Pd₃S(001)/cadmium bromide (0001) [4H polytype] stack
functional: ML-r2SCAN+rVV10 with HSE06 band edges
remark: this method failed a lab check
electron barrier: 0.4 eV

bismuth(0001)/lanthanum disilicate (011) stack
functional: ML-r2SCAN+rVV10 with HSE06 band edges
remark: this method failed a lab check
electron barrier: 4.6 eV

holmium monotelluride (100)/K₂PtS₂(011) stack
functional: ML-r2SCAN+rVV10 with HSE06 band edges
remark: this method failed a lab check; 4f levels left out
electron barrier: 0.5 eV

Ru₅Si₃(010)/Pb₂OClF(010) stack
functional: ML-r2SCAN+rVV10 with HSE06 band edges
remark: this method failed a lab check
electron barrier: 0.7 eV

Nb₃Al₂C(110)/SrMg₂Sb₂(0001) stack
functional: ML-r2SCAN+rVV10 with HSE06 band edges
remark: this method failed a lab check
electron barrier: 0.5 eV

Mo₃B₂(100)/cubic zirconium(111) stack, lattice match 3
functional: ML-r2SCAN+rVV10 with HSE06 band edges
remark: this method failed a lab check
electron barrier: 0.8 eV

strontium(101̄1)/yttrium orthoaluminate (001) stack
functional: ML-r2SCAN+rVV10 with HSE06 band edges
remark: this method failed a lab check
electron barrier: 2.6 eV

gold(111)/Ba₂NF(0001) stack
functional: ML-r2SCAN+rVV10 with HSE06 band edges
remark: this method failed a lab check
electron barrier: 1.6 eV